Formula	Space group	Method	Predicted energy gap [eV]
FeAsBi	Pmn21	ML-hybrid DFT (HSE06)	0.00
NH4MnP3S6	R3m	ML-hybrid DFT (HSE06)	3.01
orthorhombic Zn2TeO3Br2	No. 56	ML-hybrid DFT (HSE06)	4.76
tetragonal Zr10GeSb6	No. 97	ML-hybrid DFT (HSE06)	0.00
AlTiTaO6	P42nm	ML-hybrid DFT (HSE06)	3.58
monoclinic Be8MgP6	No. 6	ML-hybrid DFT (HSE06)	1.24
rhombohedral Ti2MnZnO6	No. 146	ML-hybrid DFT (HSE06)	3.54
monoclinic ZnCd3P8	No. 4	ML-hybrid DFT (HSE06)	1.98
tetragonal LaAlCaO4	No. 82	ML-hybrid DFT (HSE06)	5.90
Y2Lu2Ga2Sb4O19	P21	ML-hybrid DFT (HSE06)	4.20
monoclinic Li5AsO5	No. 12	ML-GW (G₀W₀@r2SCAN)	6.02
cubic RhRb3F6	No. 225	ML-hybrid DFT (HSE06)	4.79
orthorhombic TcTi4O10	No. 47	ML-hybrid DFT (HSE06)	2.13
monoclinic NbFeLaSrO6	No. 4	ML-hybrid DFT (HSE06)	2.38
orthorhombic CdK2GeS4	No. 31	ML-hybrid DFT (HSE06)	3.26
tetragonal Au4Ca2S7O	No. 81	ML-GW (G₀W₀@r2SCAN)	2.05